crystal & symmetry & system & method & result \\
\hline
Pt5In6Ti10Ho2C6 & No. 146 & - & ML-r2SCAN meta-GGA & ωp,min 1.35 eV \\
Ni9Ga3Zn2Mn4 & No. 123 & - & ML-r2SCAN meta-GGA & λ × ρ0 10.6 ×10⁻¹⁶ Ω m² \\
K8Sb2S & No. 71 & - & ML-r²SCAN+rVV10 shifted to the HSE06 gap & long-wavelength refractive index 2.36 \\
IrAgS4 & Cmmm & - & ML-r2SCAN meta-GGA & L* value 65.3 \\
Bi2Al5LaK4Te14 & No. 17 & - & ML-r²SCAN+rVV10 and r²SCAN & max. thickness-shear k² 0.6 % \\
Na7AsN4 & No. 137 & - & ML-r²SCAN+SOC & r²SCAN energy gap with spin-orbit interaction 1.32 eV \\
FeTa & P4/mmm & neutral Fe vacancy & ML-r2SCAN meta-GGA & net moment change per monovacancy (ΔM_vac) -1.805 Bohr magnetons \\
Ag4CaZn3 & Pmm2 & - & ML-r2SCAN meta-GGA & solar absorptance αs (opaque) 20.8 % \\
GaFe6AgP3W & Amm2 & - & ML-r2SCAN meta-GGA & elastic constant C12 106 GPa \\
BeZn2CdTe4 & No. 121 & - & ML-r²SCAN+rVV10 & atomization energy per atom 2.80 eV per atom \\
Al6RuGa & Pm-3 & - & ML-r2SCAN meta-GGA & bare intraband plasma frequency ħω_p 3.79 eV \\
V2Ni5O10 & No. 14 & - & ML-r²SCAN shifted to the HSE06 gap & photon energy at which the direct absorption coefficient reaches 1 μm⁻¹ 3.52 eV \\